Machine-learning estimates for known or invented materials

Calculations on Mo3P2Pd4Pt4Rh2 (P-3m1) with ML-r²SCAN yield a least unscreened plasma energy over polarisations of 2.29 eV.
With ML-r²SCAN, we obtain for Cu3Co7Mn6Ge2C3 (P-3c1) a least unscreened plasma energy over polarisations of 2.07 eV.